LaInO3/CaZr0.75Hf0.25O3 on Ba0.5Sr0.5HfO3(001) | an ML model of a dielectric-dependent hybrid+SOC (remark: this method failed a lab check) | electron barrier from the first layer into the second: 0.7 eV
amorphous P0.62Ca0.21Al0.17O0.81N0.81 | ML-r²SCAN+rVV10 (remark: a learned potential made the glass) | formation energy: -1.9 eV/atom
β-Al1.5In0.25Ga0.25O3/β-Al0.25In0.5Ga1.25O3 heterojunction, pseudomorphic on β-Al0.25In0.25Ga1.5O3(010) | an ML model of a dielectric-dependent hybrid+SOC (remark: this method failed a lab check) | electron barrier from the first layer into the second: -1.2 eV
Nd3CoGaS7 in P63, hexagonal | ML-HSE06 | static dielectric constant: 16
PaVO5 in Pnma, Pa on V's site, in the growth that favours it most | ML-r²SCAN with HSE06 band edges (remark: further charges may be stable) | formation energy with Fermi level in mid gap: 2.2 eV
TiGeO4 in Cmmm, orthorhombic, V_Ti^× center, Ti-rich regime | ML-r2SCAN | formation energy: 14.8 eV
ML MoSSe (Se side down) contacted by Ta2Se | ML-r²SCAN+rVV10 with HSE06 band edges (remark: this method failed a lab check) | electron barrier: 0.4 eV
Zr3YCu2 in P4mm, Zr migration by the vacancy mechanism, path: the easiest | ML-r²SCAN on a learned potential's paths | migration barrier: 0.6 eV
Ce2AgAu2 in Immm, (112) surface | an ML model of the study of adsorption in HSE06+D4 (starting from r²SCAN's structures) | adsorption energy of H by HSE06+D4: -0.6 eV
La5H4O4 in Cmcm, orthorhombic | ML-r²SCAN+rVV10 (remark: without LO-TO splitting) | highest zone-center phonon: 939 cm⁻¹
Zr3C2N in I4/mmm | ML-r2SCAN | bulk modulus: 244 GPa
CsTbP4O12 in P21, P vacancy | ML-r²SCAN with HSE06 band edges (remark: further charges may be stable; 4f levels left out) | transition level above valence band (0/-1): 2.9 eV
Fe3IrMn4 in Pmmm, orthorhombic | ML-r2SCAN | bulk modulus: 141 GPa
Cr3CuC2 in R-3m, rhombohedral | ML-r2SCAN | plasma frequency: 2.4 eV
LiZn2InS4(01-12) in P3m1, trigonal | ML-r²SCAN+rVV10 | surface energy: 0.6 J/m²
CuAu(101) on Ti-ended Ti3AlC2(0001) (312 MAX structure) | ML-r²SCAN+rVV10 (remark: this method failed a lab check) | work of separation: 4.2 J/m²